Estimated by a model fitted to DFT

{"formula": "diamond cubic Si", "sg": "Fd3̄m, #227", "case": "(Mg_{Si} + Coᵢ) complex", "xc": "surrogate HSE06", "binding energy of the complex (positive means attraction) for (Mg_{Si}–Coᵢ)′ from Mg_{Si}′′ + Coᵢ• [eV]": 1.31}
{"formula": "sinoite (Si₂N₂O)", "case": "(Cu_{Si} + Ti_{Si}) complex", "xc": "ML-predicted HSE06", "binding energy of the complex (positive means attraction) for neutral pair from neutral constituents [eV]": 0.45}
{"formula": "zinc-blende ZnS", "case": "(Na_{Zn} + Fᵢ) complex", "xc": "ML-HSE06", "binding energy of the complex (positive means attraction) for (Na_{Zn}–Fᵢ)× from Na_{Zn}′ + Fᵢ• [eV]": 0.99}
{"formula": "beta-Ga2O3", "sg": "C2/m", "case": "Ni on Ga's site next to Y on Ga's site", "xc": "ML-predicted HSE06", "binding energy of the complex (positive means attraction) for (Ni_{Ga}–Y_{Ga})′ from Ni_{Ga}′ + Y_{Ga}× [eV]": 0.06}
{"formula": "4H-SiC", "sg": "P63mc", "case": "As on C's site next to interstitial N", "xc": "ML-predicted HSE06", "binding energy of the complex (positive means attraction) for neutral pair from neutral constituents [eV]": 1.47}
{"formula": "HfO2", "sg": "Pca21", "case": "As on O's site next to Mg on Hf's site", "xc": "estimated HSE06", "binding energy of the complex (positive means attraction) for neutral pair from neutral constituents [eV]": 4.08}
{"formula": "rock-salt MgO", "case": "(Ga_{Mg} + Liᵢ) complex", "xc": "surrogate HSE06", "binding energy of the complex (positive means attraction) for (Ga_{Mg}–Liᵢ)× from Ga_{Mg}′ + Liᵢ• [eV]": 0.8}
{"formula": "sphalerite ZnTe", "case": "(Ga_{Zn} + Sc_{Zn}) complex", "xc": "ML-estimated HSE06", "binding energy of the complex (positive means attraction) for (Ga_{Zn}–Sc_{Zn})•• from Ga_{Zn}• + Sc_{Zn}• [eV]": -0.16}
{"formula": "alpha-SnO", "case": "(Ga_{Sn} + Crᵢ) complex", "xc": "surrogate HSE06", "binding energy of the complex (positive means attraction) for (Ga_{Sn}–Crᵢ)• from Ga_{Sn}′ + Crᵢ•• [eV]": 1.01}
{"formula": "CaF2", "sg": "Fm-3m", "case": "P on F's site next to interstitial Cr", "xc": "ML-estimated HSE06", "binding energy of the complex (positive means attraction) for neutral pair from neutral constituents [eV]": 3.77}
{"formula": "α-quartz SiO2", "sg": "P3221", "case": "F on O's site next to interstitial K", "xc": "ML-predicted HSE06", "binding energy of the complex (positive means attraction) for (F_{O}–Kᵢ)× from F_{O}′ + Kᵢ• [eV]": 1.78}
{"formula": "h-BN", "case": "(Feᵢ + Mnᵢ) complex", "xc": "ML-HSE06", "binding energy of the complex (positive means attraction) for EF at midgap [eV]": 0.49}